At the ML-r2SCAN level, PbSr₃S₄ (space group Pmmm) shows an effective mass of electrons of 0.30 m0.
At the ML-r2SCAN level, In₆Rb₈O₁₉ (space group I4/m) shows an effective mass of electrons of 0.72 m0.
At the ML-r²SCAN+rVV10 level, Fr4RbNaI6 (space group Pbca) shows an effective mass of electrons of 0.32 m0.
According to ML-r2SCAN, Ga₂Li₃BTe₂S₄ (space group I4̄2d) has an effective mass of electrons of 0.59 m0.
According to ML-r2SCAN, SrScO(PO4) (space group P-1) has an effective mass of electrons of 2.75 m0.
At the ML-r²SCAN+rVV10 level, C10H18O4Sn2 (space group P-1) shows an effective mass of electrons of 2.64 m0.
At the ML-r2SCAN level, Al₂Ga₂Sb₂O₉ (space group Pbam) shows an effective mass of electrons of 0.64 m0.
At the ML-r2SCAN level, Al₂AuCuS₄ (space group I4̄2m) shows an effective mass of electrons of 0.243 m0.